| formula | theory | n-type Schottky barrier height [eV] |
|---|---|---|
| interface between In(101) and La2SiO5(−101) | ML-r²SCAN+rVV10 with HSE06 band edges | 2.5 |
| interface between Ir(001) and SrF2(111) | ML-r²SCAN+rVV10 with HSE06 band edges | 4.3 |
| Cd(0001) on ThO2(111) (fluorite structure) | ML-r²SCAN+rVV10 with HSE06 band edges | 2.4 |
| Pt(111) on GeO2(101) (rutile structure) | ML-r²SCAN+rVV10 with HSE06 band edges | 1.1 |